Surrogate-model predictions

1. orthorhombic HfGe$_2$(010)/orthorhombic PbZrO$_3$(001) interface: ML-estimated r2SCAN+rVV10 (remark: this method failed a lab check: work of separation) interface separation energy 1.49 J/m2
2. hexagonal ScTe(10-10)/hexagonal NbN(10-11) interface: ML-estimated r2SCAN+rVV10 interface separation energy 1.67 J/m2
3. hexagonal Ru$_7$B$_3$(10-10)/orthorhombic RuB$_2$(001) interface: ML-estimated r2SCAN+rVV10 interface separation energy 5.23 J/m2
4. Pm-3m TiRu(110) on P21/m TaSe3(001): ML-estimated r2SCAN+rVV10 interface separation energy 2.44 J/m2
5. P63/mmc V2AlC(10-10) on P63/mmc Hf(0001): ML-estimated r2SCAN+rVV10 interface separation energy 3.02 J/m2
6. monoclinic Lu$_2$Si$_2$O$_7$(110)/rhombohedral RbLaO$_2$(0001) interface: ML-estimated r2SCAN+rVV10 interface separation energy 0.27 J/m2
7. tetragonal MnPd(001)/cubic KTaO$_3$(100) interface: ML-estimated r2SCAN+rVV10 (remark: this method failed a lab check: work of separation) interface separation energy 0.75 J/m2
8. cubic HfW$_2$(111)/cubic RbCl(100) interface: ML-estimated r2SCAN+rVV10 (remark: this method failed a lab check: work of separation) interface separation energy 0.68 J/m2
9. orthorhombic HfSi(210)/cubic MgTe$_2$(100) interface: ML-estimated r2SCAN+rVV10 (remark: this method failed a lab check: work of separation) interface separation energy 1.09 J/m2
10. R-3m Y2C(0001) on Fm-3m Li2Te(111): ML-estimated r2SCAN+rVV10 (remark: this method failed a lab check: work of separation) interface separation energy 0.65 J/m2
11. hexagonal Re(10-10)/cubic CoSi(110) interface: ML-estimated r2SCAN+rVV10 interface separation energy 4.22 J/m2
12. P42/nmc HfO2(101) on P63mc InN(0001)B: ML-estimated r2SCAN+rVV10 interface separation energy 2.63 J/m2
13. I4/mmm SnF4(001) on P63/mmc YSF(0001): ML-estimated r2SCAN+rVV10 interface separation energy 0.36 J/m2
14. Al(111) on Ta-ended Ta2B(001) (CuAl2 structure): ML-estimated r2SCAN+rVV10 (remark: this method has passed no lab check, and failed one on pairs that react) work of interfacial separation per unit area 3.6 J/m2
15. cubic Mo(111)/cubic YAg(111) interface: ML-estimated r2SCAN+rVV10 interface separation energy 3.04 J/m2
16. tetragonal BaHBr(001)/trigonal BaMg$_2$P$_2$(0001) interface: ML-estimated r2SCAN+rVV10 interface separation energy 0.26 J/m2
17. cubic Fe$_3$Al(100)/cubic Ca$_3$PN(100) interface: ML-estimated r2SCAN+rVV10 (remark: this method failed a lab check: work of separation) interface separation energy 1.86 J/m2
18. tetragonal K$_2$PdCl$_4$(001)/hexagonal CdS(11-20) interface: ML-estimated r2SCAN+rVV10 interface separation energy 0.31 J/m2
19. orthorhombic Hf$_3$AlN(021)/tetragonal V$_3$B$_2$(100) interface: ML-estimated r2SCAN+rVV10 interface separation energy 5.1 J/m2
20. I4/mcm Hf2Si(101) on Cmcm FeAl6(100): ML-estimated r2SCAN+rVV10 interface separation energy 3.29 J/m2
21. cubic NiSi$_2$(110)/orthorhombic Bi$_2$GeO$_5$(100) interface: ML-estimated r2SCAN+rVV10 (remark: this method failed a lab check: work of separation) interface separation energy 1.37 J/m2
22. orthorhombic ZrGe(001)/tetragonal MgH$_2$(100) interface: ML-estimated r2SCAN+rVV10 (remark: this method failed a lab check: work of separation) interface separation energy 1.19 J/m2
23. cubic Au(100)/cubic PbSe(111) interface: ML-estimated r2SCAN+rVV10 (remark: this method failed a lab check: work of separation) interface separation energy 0.72 J/m2
24. TiSi$_2$(010) (Fddd)/orthorhombic TiSi(001) interface: ML-estimated r2SCAN+rVV10 interface separation energy 2.58 J/m2
25. tetragonal V$_8$N(100)/cubic TbZn(110) interface: ML-estimated r2SCAN+rVV10 interface separation energy 3.52 J/m2
26. orthorhombic NiSi(001)/orthorhombic Pd$_7$Se$_4$(100) interface: ML-estimated r2SCAN+rVV10 interface separation energy 2.87 J/m2
27. tetragonal NiF$_2$(110)/tetragonal InGaSb$_2$(001) [zincblende (100)] interface: ML-estimated r2SCAN+rVV10 interface separation energy 0.58 J/m2
28. P42/ncm AuBr(001) on Pnnm OsSb2(101): ML-estimated r2SCAN+rVV10 interface separation energy 0.41 J/m2
29. cubic Cu(100)/rhombohedral RbNdSe$_2$(10-11) interface: ML-estimated r2SCAN+rVV10 (remark: this method failed a lab check: work of separation) interface separation energy 0.8 J/m2
30. hexagonal NiAs(10-10)/orthorhombic Sr$_3$SiO(100) interface: ML-estimated r2SCAN+rVV10 (remark: this method failed a lab check: work of separation) interface separation energy 1.69 J/m2
31. Fm-3m Cu(110) on F-43m YNiBi(110): ML-estimated r2SCAN+rVV10 (remark: this method failed a lab check: work of separation) interface separation energy 2.44 J/m2
32. Fddd BaAu2P4(001) on P4mm BaTiO3(110): ML-estimated r2SCAN+rVV10 interface separation energy 0.82 J/m2